Approximate values from a learned model for materials that may not exist (not first-principles results):

Calculations on the Y0.5Bi0.5ScO3–KTa0.5Nb0.5O3 heterointerface, strained to KTa0.5Nb0.5O3 (001) with an ML model of a dielectric-dependent hybrid+SOC (remark: this method failed a lab check) yield a VBO (Y0.5Bi0.5ScO3 relative to KTa0.5Nb0.5O3) of 0.84 eV.

With an ML model of a dielectric-dependent hybrid+SOC, we obtain for the PbHf0.5Sn0.5O3–YInO3 heterointerface, strained to PrLuO3 (001) (remark: this method failed a lab check) a VBO (PbHf0.5Sn0.5O3 relative to YInO3) of 0.45 eV.

With an ML model of a dielectric-dependent hybrid+SOC, we obtain for K0.5Na0.5TaO3/LaLuO3 on LaScO3(001) (remark: this method failed a lab check) a VBO (K0.5Na0.5TaO3 relative to LaLuO3) of -0.34 eV.

Calculations on the BaTi0.5Ge0.5O3–PbZr0.25Ti0.75O3 heterointerface, strained to KTaO3 (001) with an ML model of a dielectric-dependent hybrid+SOC (remark: this method failed a lab check) yield a VBO (BaTi0.5Ge0.5O3 relative to PbZr0.25Ti0.75O3) of -0.89 eV.

Calculations on the SrGeO3–Sr0.5Pb0.5Hf0.75Ge0.25O3 heterointerface, strained to GdScO3 (001) with an ML model of a dielectric-dependent hybrid+SOC (remark: this method failed a lab check) yield a VBO (SrGeO3 relative to Sr0.5Pb0.5Hf0.75Ge0.25O3) of -0.73 eV.

Calculations on the β-Al1.25Ga0.75O3–β-Al1.5Ga0.5O3 heterointerface, strained to β-Al1.5Ga0.5O3 (010) with an ML model of a dielectric-dependent hybrid+SOC (remark: this method failed a lab check) yield a VBO (β-Al1.25Ga0.75O3 relative to β-Al1.5Ga0.5O3) of 0.08 eV.

Calculations on K0.5Ag0.5TaO3/BiGa0.25Sc0.75O3 on SrTiO3(001) with an ML model of a dielectric-dependent hybrid+SOC (remark: this method failed a lab check) yield a VBO (K0.5Ag0.5TaO3 relative to BiGa0.25Sc0.75O3) of -0.71 eV.

With an ML model of a dielectric-dependent hybrid+SOC, we obtain for the Sr0.5Pb0.5SnO3–La0.5Bi0.5ScO3 heterointerface, strained to K0.5Ag0.5NbO3 (001) (remark: this method failed a lab check) a VBO (Sr0.5Pb0.5SnO3 relative to La0.5Bi0.5ScO3) of -0.33 eV.

Calculations on the K0.5Ag0.5Nb0.5Sb0.5O3–Sr0.5Pb0.5SnO3 heterointerface, strained to PrScO3 (001) with an ML model of a dielectric-dependent hybrid+SOC (remark: this method failed a lab check) yield a VBO (K0.5Ag0.5Nb0.5Sb0.5O3 relative to Sr0.5Pb0.5SnO3) of -0.45 eV.

Calculations on the Sr0.5Pb0.5ZrO3–YInO3 heterointerface, strained to BaSn0.25Ti0.75O3 (001) with an ML model of a dielectric-dependent hybrid+SOC (remark: this method failed a lab check) yield a VBO (Sr0.5Pb0.5ZrO3 relative to YInO3) of 0.73 eV.

With an ML model of a dielectric-dependent hybrid+SOC, we obtain for the β-In0.5Ga1.5O3–β-In0.25Ga1.75O3 heterointerface, strained to β-Al0.25Ga1.75O3 (010) (remark: this method failed a lab check) a VBO (β-In0.5Ga1.5O3 relative to β-In0.25Ga1.75O3) of 0.08 eV.

With an ML model of a dielectric-dependent hybrid+SOC, we obtain for the β-Al0.5In0.25Ga1.25O3–β-Al0.5Ga1.5O3 heterointerface, strained to β-Al0.75Ga1.25O3 (010) (remark: this method failed a lab check) a VBO (β-Al0.5In0.25Ga1.25O3 relative to β-Al0.5Ga1.5O3) of 0.07 eV.

With an ML model of a dielectric-dependent hybrid+SOC, we obtain for NaTaO3/Ba0.5Ca0.5Zr0.25Hf0.75O3 on BaTiO3(001) (remark: this method failed a lab check) a VBO (NaTaO3 relative to Ba0.5Ca0.5Zr0.25Hf0.75O3) of 0.32 eV.

With an ML model of a dielectric-dependent hybrid+SOC, we obtain for PbHf0.75Sn0.25O3/PbHfO3 on BiLuO3(001) (remark: this method failed a lab check) a VBO (PbHf0.75Sn0.25O3 relative to PbHfO3) of -0.11 eV.

With an ML model of a dielectric-dependent hybrid+SOC, we obtain for the β-AlIn0.25Ga0.75O3–β-Al1.5In0.25Ga0.25O3 heterointerface, strained to β-Ga2O3 (001) (remark: this method failed a lab check) a VBO (β-AlIn0.25Ga0.75O3 relative to β-Al1.5In0.25Ga0.25O3) of 0.16 eV.

Calculations on BiAlO3/SrSnO3 on LaAlO3(001) with an ML model of a dielectric-dependent hybrid+SOC (remark: this method failed a lab check) yield a VBO (BiAlO3 relative to SrSnO3) of 1.55 eV.

With an ML model of a dielectric-dependent hybrid+SOC, we obtain for the β-Lu2O3–β-Al0.5In0.5GaO3 heterointerface, strained to β-Ga2O3 (010) (remark: this method failed a lab check) a VBO (β-Lu2O3 relative to β-Al0.5In0.5GaO3) of 0.32 eV.

With an ML model of a dielectric-dependent hybrid+SOC, we obtain for the β-In0.25Ga1.75O3–β-ScIn0.25Ga0.75O3 heterointerface, strained to β-Ga2O3 (001) (remark: this method failed a lab check) a VBO (β-In0.25Ga1.75O3 relative to β-ScIn0.25Ga0.75O3) of 0.03 eV.

Calculations on the KNbO3–KTa0.5Nb0.5O3 heterointerface, strained to Sr0.5Ca0.5HfO3 (001) with an ML model of a dielectric-dependent hybrid+SOC (remark: this method failed a lab check) yield a VBO (KNbO3 relative to KTa0.5Nb0.5O3) of 0.12 eV.

Calculations on the β-Al0.75In0.25GaO3–β-AlGaO3 heterointerface, strained to β-Al1.25In0.25Ga0.5O3 (−201) with an ML model of a dielectric-dependent hybrid+SOC (remark: this method failed a lab check) yield a VBO (β-Al0.75In0.25GaO3 relative to β-AlGaO3) of 0.29 eV.

With an ML model of a dielectric-dependent hybrid+SOC, we obtain for the β-Al1.25In0.5Ga0.25O3–β-Al1.25Ga0.75O3 heterointerface, strained to β-Al1.5In0.5O3 (010) (remark: this method failed a lab check) a VBO (β-Al1.25In0.5Ga0.25O3 relative to β-Al1.25Ga0.75O3) of -0.08 eV.

With an ML model of a dielectric-dependent hybrid+SOC, we obtain for PbHfO3/Ba0.5Pb0.5Zr0.75Ge0.25O3 on KNb0.25Sb0.75O3(001) (remark: this method failed a lab check) a VBO (PbHfO3 relative to Ba0.5Pb0.5Zr0.75Ge0.25O3) of 0.16 eV.

With an ML model of a dielectric-dependent hybrid+SOC, we obtain for the SrZr0.5Ti0.5O3–SrHfO3 heterointerface, strained to BiInO3 (001) (remark: this method failed a lab check) a VBO (SrZr0.5Ti0.5O3 relative to SrHfO3) of 0.39 eV.

With an ML model of a dielectric-dependent hybrid+SOC, we obtain for PbSnO3/PbZr0.5Ti0.5O3 on SrZrO3(001) (remark: this method failed a lab check) a VBO (PbSnO3 relative to PbZr0.5Ti0.5O3) of -0.32 eV.

With an ML model of a dielectric-dependent hybrid+SOC, we obtain for KTaO3/NaTaO3 on Ba0.5Sr0.5Zr0.25Ge0.75O3(001) (remark: this method failed a lab check) a VBO (KTaO3 relative to NaTaO3) of 0.07 eV.

With an ML model of a dielectric-dependent hybrid+SOC, we obtain for the LaGaO3–LaScO3 heterointerface, strained to SrTiO3 (001) (remark: this method failed a lab check) a VBO (LaGaO3 relative to LaScO3) of -0.14 eV.

Calculations on the β-Al1.25In0.5Ga0.25O3–β-Ga2O3 heterointerface, strained to β-Al0.75Ga1.25O3 (010) with an ML model of a dielectric-dependent hybrid+SOC (remark: this method failed a lab check) yield a VBO (β-Al1.25In0.5Ga0.25O3 relative to β-Ga2O3) of -0.08 eV.

Calculations on the Ba0.5Pb0.5TiO3–SrGeO3 heterointerface, strained to AgSbO3 (001) with an ML model of a dielectric-dependent hybrid+SOC (remark: this method failed a lab check) yield a VBO (Ba0.5Pb0.5TiO3 relative to SrGeO3) of 0.95 eV.

With an ML model of a dielectric-dependent hybrid+SOC, we obtain for the β-In0.5Ga1.5O3–β-AlGaO3 heterointerface, strained to β-Al0.25Ga1.75O3 (010) (remark: this method failed a lab check) a VBO (β-In0.5Ga1.5O3 relative to β-AlGaO3) of 0.06 eV.

With an ML model of a dielectric-dependent hybrid+SOC, we obtain for the BaTiO3–PbTiO3 heterointerface, strained to BiScO3 (001) (remark: this method failed a lab check) a VBO (BaTiO3 relative to PbTiO3) of -0.81 eV.

With an ML model of a dielectric-dependent hybrid+SOC, we obtain for the β-Al0.25Ga1.75O3–β-Al0.75In0.5Ga0.75O3 heterointerface, strained to β-Al0.75Ga1.25O3 (010) (remark: this method failed a lab check) a VBO (β-Al0.25Ga1.75O3 relative to β-Al0.75In0.5Ga0.75O3) of -0.07 eV.

Calculations on β-Al0.75In0.25GaO3/β-Al0.75Ga1.25O3 on β-Al0.75In0.5Ga0.75O3(001) with an ML model of a dielectric-dependent hybrid+SOC (remark: this method failed a lab check) yield a VBO (β-Al0.75In0.25GaO3 relative to β-Al0.75Ga1.25O3) of 0.00 eV.